Estimates, from a fitted model

Columns: ML-estimated band gap energy [eV]; ML-estimated Debye temperature [kelvins]; ML-estimated Knoop hardness [GPa]
Nd4AsInS9 = 2.17 277 3.18
lithium aluminum disulfide (LiAlS2) = 4.84 420 2.79
Cd1.3Zn0.7NCl = 2.38 257 2.53
Cr1.96Mo0.04O3 = 3.06 709 24.5
Sn2Ir2O7 = 1.83 458 14.6
Rb1.9Cs0.1TaCl6 (I4/mmm, tetragonal) = 1.50 135 0.99
Lu0.8Ho0.2N = 1.65 477 17.7
Rb0.5Cs1.5NaYI6 = 3.72 112 0.70
Rb0.6Cs0.4Cl = 8.13 161 0.160
Cs2AgBiBr3.8I2.2 = 2.18 128 0.72
SiGa0.75Sb0.25Te3 = 1.00 178 2.00
Ca0.92La0.08SnO3 = 4.67 550 9.0
Tl2BiGaSe4 = 1.12 148 0.90
Na2SiAg2Se4 = 2.35 185 1.52
CoS0.9Cr0.1O4 = 3.18 465 4.54
CsHoMgTe3 = 2.11 149 1.46